Q: What does ML-hybrid DFT (HSE06) give for In1 Mn2 Sc1 Te4 (I-42m)?
A: The ε<sub>inf</sub> is 7.16.